# A fitted model's guesses for possibly hypothetical materials (not first-principles results)

Q: What does ML-r2SCAN meta-GGA give for Zn4Cu3Pd [I4/mmm]?
A: The Drude plasma energy ħΩ_p is 8.3 eV.

Q: What does ML-r2SCAN with HSE06's shift give for a-Nb0.55Si0.26Sc0.19O0.872N0.872 (remark: a learned potential made the glass; this method failed a lab check)?
A: The estimated optical band gap Eg from the Tauc plot is 3.1 eV.

Task: estimate the ML-r2SCAN meta-GGA result for CdPt6Sc5 [Pnna].
Answer: Drude plasma energy ħΩ_p 5.1 eV

Task: estimate the ML-r2SCAN meta-GGA result for the (111) facet of aluminium [Im-3m].
Answer: vacuum work function 4.1 eV

Task: estimate the ML-HSE06 with spin–orbit coupling result for the Ge–CdS heterointerface, (001) orientation, at the in-plane lattice constant of InP (remark: this method failed a lab check).
Answer: ΔEv (Ge relative to CdS) 1.9 eV

Q: What does ML-HSE06 with spin–orbit coupling give for the GaSb–AlAs1−xSbx (x = 0.3125) heterointerface, (001) orientation, at the in-plane lattice constant of GaSb (remark: this method failed a lab check)?
A: The ΔEc (AlAs0.6875Sb0.3125 relative to GaSb) is 0.0 eV.

Task: estimate the ML-PBEsol with spin–orbit coupling result for thorium monoarsenide [Fm-3m].
Answer: bulk resistivity at room temperature 15 uOhm cm

Task: estimate the ML-r2SCAN meta-GGA result for the Vac_{Ga}^{0} defect in Ga3BC3 [P63cm] (in the gallium-rich limit).
Answer: formation energy E_f 3.9 eV